Estimates, from a fitted model

# ML-estimated forbidden gap [electron volts]; ML-estimated highest phonon frequency [cm⁻¹]; ML-estimated modulus of compression [GPa]; ML-estimated heat conductivity [W/m·K]; ML-estimated volume per atom V₀ [Å³/atom]
V2CoP2O11 (R-3m, rhombohedral): 1.9, 1200, 74, 2.67, 11.79
NdYbO3: 4.0, 600, 150, 3.22, 14.14
Au3N: 1.1, 530, 93, 4.10, 18.41
Sc2FIO2: 3.6, 660, 55, 4.24, 18.22
GdTa2BiO8 (I41/amd): 3.7, 840, 151, 1.63, 13.26
Tl2Co3S4: 1.0, 390, 41.1, 1.87, 19.77
Fe0.99Te0.8Se0.2: 0.52, 260, 34.7, 2.60, 21.0
Sr2MnSi2S6O: 3.6, 740, 51, 1.24, 22.5
YPSe3S0.9Te0.1: 2.0, 530, 33.0, 1.58, 25.8
CsTb2Cu0.1Ag2.9Se5: 1.7, 210, 43.9, 0.51, 26.3
Al1.45Sb0.55Se0.3: 1.3, 390, 54, 7.2, 24.9
Cs0.1Rb0.9SmGeSe4: 2.2, 290, 22.2, 0.78, 30.1
Gd2SnI2: 0.41, 170, 26.5, 1.19, 35.9
ordered Al0.5In0.5As: 1.6, 360, 68, 8.0, 25.0
Mn2.72Ga0.28O4: 2.2, 670, 172, 3.97, 10.58
BaCr2Se4 (Fd-3m, cubic): 1.1, 280, 58, 1.59, 23.9
Mg0.7Be0.3Bi: 0.21, 400, 38.1, 4.20, 27.4
Sr3Bi2TeSe9: 0.9, 220, 36.8, 0.457, 28.7
Nd1.2Sb0.8YO4Cl: 3.1, 620, 77, 1.80, 16.72
AgHg0.2Cd0.8AsS3 (C2/c, monoclinic): 2.0, 380, 35.7, 0.450, 22.0
Ba0.75Sr0.25Te: 3.2, 120, 33.7, 2.67, 40.8
CsMgB27C2: 2.4, 1200, 189, 21.9, 8.31
Ba0.3Cd0.7Se: 2.2, 200, 41.5, 0.90, 28.7
Sc0.92In0.08CuSr0.03O2: 3.8, 710, 146, 4.56, 12.92